# Values estimated by a neural network for materials that may not exist (not first-principles results)

- Ac1 La1 O2 Te1 in I4mm, No. 107: ML-r²SCAN shifted to the HSE06 gap with spin–orbit coupling refractive index for 589 nm light polarised parallel to the c-axis 2.5